Estimates only: a machine-learned model predicted what each named method would give, and no value below is a calculation or measurement. Some random noise has been added.

The ML-predicted r2SCAN result for the segregation energy (final minus initial energy as the dopant leaves the semiconductor interior for the best interface site) of an extra vanadium atom between lattice sites at an interface site in the Ru/Si(110) stack (remark: an idealized interface) is -2.3 eV.
[ML-predicted r2SCAN] The solute segregation energy (energy with the dopant at its preferred interface site less that with it in the semiconductor) for the ScTaO<sub>4</sub>/Si(001) heterointerface hosting a single Te atom replacing Si (remark: an idealized interface; a learned potential made the glass) is -2.28 eV.
For a single Li interstitial located at the Ge(110)/NbSi<sub>2</sub> boundary (remark: an idealized interface), ML-predicted r2SCAN gives the interface segregation energy (referenced to the dopant inside the semiconductor, negative if the best interface site attracts it) as about -1.1 eV.
Note that the ML-predicted r2SCAN segregation energy per dopant atom for a single Na interstitial at the interface that SiGe(001) forms with IrSi (remark: an idealized interface) is -0.70 eV.
The interfacial segregation energy (energy at the preferred interface site, taking the semiconductor interior as zero) that ML-predicted r2SCAN assigns to one W atom in an interstitial position at an interface site in the VH<sub>2</sub>/Si(001) stack (remark: an idealized interface) is -2.6 eV.
ML-predicted r2SCAN | one As atom in place of a host Si atom at the interface that Si(111) forms with ScSi (remark: an idealized interface) | solute segregation energy (energy with the dopant at its preferred interface site less that with it in the semiconductor) | -1.1 eV
Question: For Se on the Si sublattice at the junction of NbPt<sub>2</sub> (relaxed from COD 1523673) and Si(111) (remark: an idealized interface), what is the bulk-to-interface segregation energy in ML-predicted r2SCAN? Answer: about -1.44 eV.
Q: What is the ML-predicted r2SCAN interface segregation energy (lowest-energy interface site minus semiconductor bulk site) for a substitutional Sn atom placed at the Ta<sub>2</sub>B (relaxed from COD 1511330)-on-Si(001) interface (remark: an idealized interface)? A: -0.1 eV.
If you need the segregation energy (best interface site versus semiconductor bulk, negative values favour pile-up) for an extra Ag atom between lattice sites at an interface site in the Zr (hcp)/Si(111) stack (remark: an idealized interface), ML-predicted r2SCAN gives about -2.6 eV.
At the ML-predicted r2SCAN level, the best-site segregation energy (interface minus semiconductor interior) for an extra Mo atom between lattice sites at the interface that Si(001) forms with La (remark: an idealized interface) is -2.0 eV.
The ML-predicted r2SCAN number for the dopant segregation energy of substitutional Be at the interface of PtGe<sub>2</sub> (CaCl2 type) on Si(001) (remark: an idealized interface) is about -2.2 eV.
What does ML-predicted r2SCAN give for the segregation energy (energy change on moving the dopant from inside the semiconductor to its most stable interface site) of a single Zn atom replacing Si at the junction of Mo<sub>3</sub>Ge (A15) and Si(111) (remark: an idealized interface)? -2.0 eV.
ML-predicted r2SCAN predicts the segregation energy (dopant energy at the best interface site minus that inside the semiconductor) for an interface between Ta<sub>0.7</sub>Ga<sub>0.3</sub>O<sub>2.2</sub> and Si(001) containing the Cr interstitial (remark: an idealized interface; a learned potential made the glass) to be -0.7 eV.
According to ML-predicted r2SCAN, the interfacial segregation energy for HfB<sub>2</sub> (AlB2 type) on Si(001) with an extra Ru atom between lattice sites at the interface (remark: an idealized interface) equals about -2.3 eV.
